Surrogate-model predictions

Fm-3m Pt(100) on Pm-3m TiRu(110)
functional: estimated r2SCAN+rVV10
W_sep: 5.5 J/m^2

I4/mcm Nb5Si3(101) on Fm-3m Au(111)
functional: estimated r2SCAN+rVV10
W_sep: 3.1 J/m^2

R-3m RbDyS2(0001) on Fm-3m K2PtCl6(111)
functional: estimated r2SCAN+rVV10
W_sep: 0.4 J/m^2

Ti3O(10-10)/Sr2Si(100)
functional: estimated r2SCAN+rVV10
remark: this method failed a lab check: work of separation
W_sep: 1.6 J/m^2